Surrogate-model predictions

ML-estimated r2SCAN meta-GGA predicts that Cd migration by the vacancy mechanism in Ge (space group Fd-3m) (diamond-cubic, on Ge's site, paired with a vacancy of Ge, charge 0) has a migration barrier of 1.2 eV.

ML-estimated r2SCAN meta-GGA gives Hf migration by the interstitial mechanism in SiC (space group F-43m) (3C, charge 0) a migration barrier of 1.73 eV.

ML-HSE06 hybrid DFT predicts that Cu_i diffusion in rutile SnO2 (space group P4_2/mnm, No. 136) (triply positive) has a migration barrier of 0.52 eV.

estimated r2SCAN meta-GGA predicts that Fe_i diffusion in α-quartz SiO2 (space group P3_221, No. 154) (net charge 0) has a migration barrier of 0.3 eV.

ML-r2SCAN meta-GGA predicts that Au_i diffusion in rutile TiO2 (space group P4_2/mnm, No. 136) (singly negative) has a migration barrier of 1.19 eV.

ML-predicted r2SCAN meta-GGA predicts that O-vacancy-assisted migration of O-site I in corundum Al2O3 (space group R-3c, No. 167) (triply positive) has a migration barrier of 2.97 eV.

ML-estimated HSE06 hybrid DFT predicts that Si-vacancy-assisted migration of Si-site Sb in diamond-cubic Si (space group Fd-3m, No. 227) (doubly negative) has a migration barrier of 1.32 eV.

ML-estimated r2SCAN meta-GGA gives Zr migration by the interstitial mechanism in La2O3 (space group P-3m1) (hexagonal, charge +4) a migration barrier of 1.79 eV.

ML-estimated HSE06 hybrid DFT gives S migration by the vacancy mechanism in AlAs (space group F-43m) (zinc-blende, on As's site, paired with a vacancy of As, charge 0) a migration barrier of 3.03 eV.

ML-r2SCAN meta-GGA predicts that Hf_i diffusion in zinc-blende GaSb (space group F-43m, No. 216) (doubly positive) has a migration barrier of 1.6 eV.

ML-estimated r2SCAN meta-GGA gives Ta-vacancy-assisted migration of Ta-site N in bcc Ta (space group Im-3m, No. 229) a migration barrier of 1.29 eV.

surrogate r2SCAN meta-GGA predicts that Si migration by the interstitial mechanism in C (space group Fd-3m) (diamond-cubic, charge +4) has a migration barrier of 2.76 eV.

ML-r2SCAN meta-GGA predicts that Zn-vacancy-assisted migration of Zn-site Ti in zinc-blende ZnTe (space group F-43m, No. 216) (net charge 0) has a migration barrier of 1.38 eV.

ML-predicted r2SCAN meta-GGA predicts that Ni_i diffusion in monoclinic ZrO2 (space group P2_1/c, No. 14) (triply positive) has a migration barrier of 3.1 eV.

ML-estimated r2SCAN meta-GGA gives Te-vacancy-assisted migration of Te-site C in zinc-blende CdTe (space group F-43m, No. 216) (doubly negative) a migration barrier of 1.9 eV.

surrogate r2SCAN meta-GGA gives C_i diffusion in bixbyite In2O3 (space group Ia-3, No. 206) (doubly negative) a migration barrier of 2.04 eV.